Estimates for ideal, clean interfaces

At the surrogate r2SCAN+rVV10 level, R-3m NaRhO2(0001) on P-3m1 Ac2O3(0001) shows a work of separation of 0.51 J/m².

According to surrogate r2SCAN+rVV10, YNi2(110) (Fd-3m) grown on SrNb4O6(001) (P4/mmm) has a work of separation of 2.09 J/m².

According to surrogate r2SCAN+rVV10, RbYS2(0001) (R-3m) grown on BaCu2Se2(101) (Pnma) has a work of separation of 0.32 J/m².

According to surrogate r2SCAN+rVV10, Pm-3m LuPd(100) on I41/amd Sn(101) has a work of separation of 2.56 J/m².

At the surrogate r2SCAN+rVV10 level, HoMg(110) (Pm-3m) grown on Mo2N(100) (I41/amd) shows a work of separation of 2.91 J/m².

According to surrogate r2SCAN+rVV10, W(110) (Pm-3n) grown on PdTe(10-10) (P63/mmc) has a work of separation of 2.92 J/m².

According to surrogate r2SCAN+rVV10, TlBr(100) (Pm-3m) grown on InGaAs2(001) (P-4m2) [zincblende (100)] has a work of separation of 0.5 J/m².

At the surrogate r2SCAN+rVV10 level, Fm-3m NbC(100) on Im-3m V(100) shows a work of separation of 3.79 J/m².

According to surrogate r2SCAN+rVV10, Pnnm FeAs2(010) on P42/mnm SnO2(100) has a work of separation of 1.11 J/m².

According to surrogate r2SCAN+rVV10, Ni(100) (Fm-3m) grown on AlSb(110) (F-43m) (remark: this method failed a lab check: work of separation) has a work of separation of 2.57 J/m².

At the surrogate r2SCAN+rVV10 level, Ca4Bi2O(001) (I4/mmm) grown on CaHBr(001) (P4/nmm) shows a work of separation of 0.19 J/m².

At the surrogate r2SCAN+rVV10 level, Pm-3m ScPd3(100) on P4/nmm BaHBr(001) (remark: this method failed a lab check: work of separation) shows a work of separation of 0.73 J/m².

According to surrogate r2SCAN+rVV10, Cmcm TiSi2(001) on Fm-3m Rh2P(100) has a work of separation of 4.79 J/m².

At the surrogate r2SCAN+rVV10 level, Fd-3m Bi2Ir2O7(100) on P4/mbm YB4(001) shows a work of separation of 3.83 J/m².

According to surrogate r2SCAN+rVV10, ScAlN2(010) (Pmc21) [wurtzite (10-10)] grown on La2O2Se(01-11) (P-3m1) has a work of separation of 1.26 J/m².

According to surrogate r2SCAN+rVV10, CaZnF4(001) (I41/a) grown on CuBSe2(101) (I-42d) has a work of separation of 0.55 J/m².

At the surrogate r2SCAN+rVV10 level, TiGe2(010) (Fddd) grown on Zn2SnO4(001) (Imma) [spinel (100)] (remark: this method failed a lab check: work of separation) shows a work of separation of 1.6 J/m².

At the surrogate r2SCAN+rVV10 level, TbZn(100) (Pm-3m) grown on In4Se3(100) (Pnnm) (remark: this method failed a lab check: work of separation) shows a work of separation of 2.72 J/m².

According to surrogate r2SCAN+rVV10, Co2MnSi(110) (Fm-3m) grown on Rb2Se(110) (Fm-3m) (remark: this method failed a lab check: work of separation) has a work of separation of 0.99 J/m².

According to surrogate r2SCAN+rVV10, HfMo2(100) (Fd-3m) grown on BaNb4O6(100) (P4/mmm) has a work of separation of 3.46 J/m².

According to surrogate r2SCAN+rVV10, RbHoSe2(0001) (R-3m) grown on Na2Se(111) (Fm-3m) has a work of separation of 0.5 J/m².

At the surrogate r2SCAN+rVV10 level, IrGe(001) (Pnma) grown on MoO2(100) (P42/mnm) shows a work of separation of 1.05 J/m².

According to surrogate r2SCAN+rVV10, Tc(10-10) (P63/mmc) grown on BeO(10-10) (P63mc) (remark: this method failed a lab check: work of separation) has a work of separation of 1.99 J/m².

According to surrogate r2SCAN+rVV10, P63/mmc Pt2B(0001) on P-3m1 ZrTe2(0001) has a work of separation of 1.25 J/m².

According to surrogate r2SCAN+rVV10, ZrRu(100) (Pm-3m) grown on MgPSe3(0001) (R-3) (remark: this method failed a lab check: work of separation) has a work of separation of 3.07 J/m².

At the surrogate r2SCAN+rVV10 level, NiAs(10-10) (P63/mmc) grown on NbAs(001) (I41md) shows a work of separation of 3.17 J/m².

According to surrogate r2SCAN+rVV10, La(100) (Fm-3m) grown on LuS(100) (Fm-3m) has a work of separation of 1.82 J/m².

At the surrogate r2SCAN+rVV10 level, Ni(001) on rock salt-structured KCl(110) (remark: this method failed a lab check: a work of adhesion's change between two substrates) shows a work of separation of 0.62 J/m².

At the surrogate r2SCAN+rVV10 level, NaYS2(10-14) (R-3m) grown on HfO2(010) (Pbca) shows a work of separation of 0.99 J/m².

According to surrogate r2SCAN+rVV10, Pm-3m Ti3AlC(100) on P63/mmc V2AlC(0001) has a work of separation of 4.67 J/m².

According to surrogate r2SCAN+rVV10, Fm-3m Th(111) on Fm-3m TiN(100) has a work of separation of 2.14 J/m².

According to surrogate r2SCAN+rVV10, Cmc21 BaZnF4(010) on I-42d AgInS2(110) has a work of separation of 0.62 J/m².